Rough figures, taken from calculations and perturbed at random

La2O3 in P-3m1, vacancy-assisted Mg on La sites (with V_La), q = -4, hexagonal by approximate r2SCAN (remark: The guest and the vacancy have formal charges of one sign, so they may repel, and be kept together only by the definition) => migration barrier (within the (0 0 1) plane) 1.47 eV
zinc-blende GaP, -2 state of the Se_P–V_P complex by approximate r2SCAN => migration enthalpy (in all three dimensions) 2.98 eV
Mo in Im-3m, Cu_Mo with a neighbouring V_Mo, bcc by approximate r2SCAN => rate-limiting migration barrier (in all three dimensions) 1.3 eV
Ir in Fm-3m, vacancy-assisted Zn on Ir sites (with V_Ir), fcc by approximate r2SCAN => activation energy for migration (in all three dimensions) 2.41 eV
GaN in P63mc, Ti on Ga moving with a neighbouring V_Ga carrying total charge -2, wurtzite by approximate r2SCAN => energy barrier for diffusion (excluding formation) (within the (0 0 1) plane) 2.55 eV
BAs in F-43m, In migration by the interstitial mechanism, zinc-blende, charge +1 by approximate r2SCAN (remark: In r2SCAN another form that isn't compact lies up to 0.4 eV below the one that the barrier counts from) => energy barrier for diffusion (excluding formation) (at least along [1 0 0]) 2.36 eV
HfZrO4 in Pc, interstitial zinc diffusion, ordered ferroelectric, charge 0 by approximate HSE06 => hopping barrier for long-range diffusion (along [1 0 0]) 1.51 eV
litharge-type SnO, He in interstitial configuration [0] by approximate r2SCAN => long-range migration barrier (within the (0 0 1) plane) 0.7 eV
Ga2O3, Si(i) [+4], β-phase by approximate HSE06 (remark: In r2SCAN a form with the displaced host atom further from the guest, or the host further rearranged, lies up to 0.2 eV below the lowest compact form) => activation energy for migration (along [0 0 1]) 1.37 eV
LiTaO3 in R3c, C migration by the vacancy mechanism, rhombohedral, on O's site, paired with a vacancy of O, charge 0 by approximate r2SCAN (remark: The lowest form's or the saddle's largest moves, in the smaller cell and then in HSE06, add up to over 0.8 Å, so HSE06's value is less sure) => energy barrier for diffusion (excluding formation) (within the (0 0 1) plane) 1.71 eV
InGaZnO4 in P2/m, Ag migration by the interstitial mechanism, ordered crystalline, charge +2, unpaired electrons: 1 by approximate r2SCAN (remark: In r2SCAN a form with the displaced host atom further from the guest, or the host further rearranged, lies up to 0.2 eV below the lowest compact form) => migration barrier (along [0 1 0]) 0.66 eV
Ge in Fd-3m, B_Ge–V_Ge complex in the -2 charge state, diamond-cubic, unpaired electrons: 1 by approximate r2SCAN (remark: The search reached its limit of time before it had tried every likely hop, so a lower path is likelier than usual; At the lowest form or the saddle a carrier is only weakly bound, and spreads over much of the supercell) => migration barrier (in all three dimensions) 2.46 eV
GeO2, Cl interstitial [+1], rutile by approximate r2SCAN => migration barrier (along [0 0 1]) 0.85 eV
Al2O3, Mn on interstitial sites in charge state +1, corundum by approximate r2SCAN (remark: At the highest saddle the closed shell isn't the lowest electronic state; If the spin changes on the way, to 4 unpaired electrons, the barrier in r2SCAN could be as low as 2.69 eV; If the spin changes on the way, to 4 unpaired electrons, the barrier in HSE06 could be as low as 2.47 eV; If the spin changes on the way, to 2 unpaired electrons, the barrier in r2SCAN in the smaller cell could be as low as 3.43 eV) => migration enthalpy (within the (0 0 1) plane) 4.35 eV
MgO in Fm-3m, mobile interstitial Ag, q = +1, rock-salt by approximate r2SCAN => migration barrier (in all three dimensions) 0.02 eV
Ru, interstitial F atoms, hcp by approximate r2SCAN => long-range migration barrier (along [0 0 1]) 0.56 eV
monoclinic ZrO2, interstitial Mg in the +2 charge state by approximate HSE06 => migration barrier (in all three dimensions) 2.35 eV
BeO in P63mc, zirconium migration by the interstitial mechanism, wurtzite, charge +2 by approximate HSE06 (remark: If the spin changes on the way, to 2 unpaired electrons, the barrier in r2SCAN could be as low as 1.98 eV) => diffusion barrier (within the (0 0 1) plane) 2.21 eV
SnO2 in P42/mnm, +2 state of interstitial Pd atoms, rutile by approximate HSE06 => migration energy (along [0 0 1]) 1.37 eV
Sc2O3 in Ia-3, migration of interstitial Ni, bixbyite, charge +2, unpaired electrons: 2 by approximate HSE06 => activation energy for migration (in all three dimensions) 1.54 eV
SiC, interstitial Zn in the +2 charge state, 4H by approximate r2SCAN => activation energy for migration (within the (0 0 1) plane) 1.57 eV
ZnSe in F-43m, Si_Zn + V_Zn complex in the 0 charge state, zinc-blende by approximate r2SCAN => activation energy for migration (in all three dimensions) 2.16 eV
bulk 2H-MoS2, Al interstitial carrying total charge +1 by approximate HSE06 => activation energy for migration (within the (0 0 1) plane) 1.44 eV
C in Fd-3m, Ge_i^0, diamond-cubic, unpaired electrons: 2 by approximate HSE06 (remark: If the spin changes on the way, to 0 unpaired electrons, the barrier in r2SCAN could be as low as 7.22 eV, or lower if opposite spins part; If the spin changes on the way, to 0 unpaired electrons, the barrier in HSE06 could be as low as 7.20 eV, or lower if opposite spins part) => hopping barrier for long-range diffusion (in all three dimensions) 7.61 eV
wurtzite AlN, Be_i in the +2 charge state by approximate r2SCAN (remark: The lowest form's or the saddle's largest moves, in the smaller cell and then in HSE06, add up to over 0.8 Å, so HSE06's value is less sure) => migration barrier (within the (0 0 1) plane) 1.21 eV
rhombohedral YOF, -1 state of Sb(i) by approximate HSE06 (remark: In r2SCAN the search met a form with two or more host atoms on other elements' sites, 1.8 eV under the path's top) => migration barrier (within the (0 0 1) plane) 1.67 eV
LaAlO3, diffusing Ar interstitials in charge state 0, rhombohedral by approximate HSE06 => diffusion barrier (in all three dimensions) 0.78 eV
C54 TiSi2, Ge_Ti with a neighbouring V_Ti by approximate r2SCAN => migration barrier (along [1 0 -1]) 2.82 eV
TiO2, +1 state of diffusing Au interstitials, anatase by approximate r2SCAN => energy barrier for diffusion (excluding formation) (in all three dimensions) 1.05 eV
InP in F-43m, -4 state of vacancy-mediated Ca_In (V_In partner), zinc-blende by approximate r2SCAN (remark: The guest and the vacancy have formal charges of one sign, so they may repel, and be kept together only by the definition) => rate-limiting migration barrier (in all three dimensions) 1.63 eV
In2O3 in Ia-3, migration of interstitial Co, bixbyite, charge +3 by approximate r2SCAN (remark: At the highest saddle the closed shell isn't the lowest electronic state; If the spin changes on the way, to 2 unpaired electrons, the barrier in r2SCAN in the smaller cell could be as low as 1.27 eV; If the spin changes on the way, to 4 unpaired electrons, the barrier in r2SCAN could be as low as 1.04 eV; If the spin changes on the way, to 4 unpaired electrons, the barrier in HSE06 could be as low as 0.83 eV) => kinetic barrier to long-range diffusion (in all three dimensions) 1.91 eV
GaAs in F-43m, C atom at an interstitial site in charge state 0, zinc-blende, unpaired electrons: 2 by approximate r2SCAN (remark: The search reached its limit of time before it had tried every likely hop, so a lower path is likelier than usual; If the spin changes on the way, to 0 unpaired electrons, the barrier in r2SCAN could be as low as 0.86 eV; If the spin changes on the way, to 0 unpaired electrons, the barrier in HSE06 could be as low as 0.87 eV) => migration barrier (in all three dimensions) 1.55 eV